Predictions of a model fitted to DFT for materials that may not exist

Calculations on GaSbCl$_5$ (C2/c, no. 15) with ML-r2SCAN+U yield an electron density-of-states effective mass of 3.7 mₑ.

With ML-r²SCAN, we obtain for Pt$_7$Ga$_4$B$_3$ (P6$_3$/m, no. 176) an imaginary dielectric function ε$_2$ (interband only) at 1 eV of 28.2.

With ML-r²SCAN, we obtain for HfAl$_3$Si (P4$_2$/nmc, no. 137) a spectral width of the hyperbolic regime of 0.000 eV.

Calculations on K$_3$Dy$_4$Tl$_8$ (P2/m, no. 10) with ML-r²SCAN yield a R at the reflectance dip of 50.8 %.